Estimates for ideal, clean interfaces

InSe (0001) [P6₃/mmc]/Ba₂ZnSb₂ (110) junction by surrogate r²SCAN+rVV10 → work of separation 0.35 J m⁻²
Pm-3n V3Sn(100) on Fm-3m NbN(100) by surrogate r²SCAN+rVV10 → work of separation 3.15 J m⁻²
hexagonal La (0001)/Ba₃P₄ (010) junction by surrogate r²SCAN+rVV10 (remark: this method failed a lab check: work of separation) → work of separation 1.41 J m⁻²
Tl₂PtCl₆ (111)/trigonal La₂O₃ (0001) junction by surrogate r²SCAN+rVV10 → work of separation 0.68 J m⁻²